Predictions of a model fitted to DFT for known or invented materials (not calculations).

ML-r²SCAN gives orthorhombic Mg4ZrZn2Ag (Pmmm, orthorhombic) a plasma energy ħω_p of 4.21 eV. ML-r²SCAN gives a-ZrHfSiLaOxNy (Zr:Hf:Si:La = 59:28:7:6, O:N = 93:7) (remark: a learned potential made the glass) a static k value of 21.8.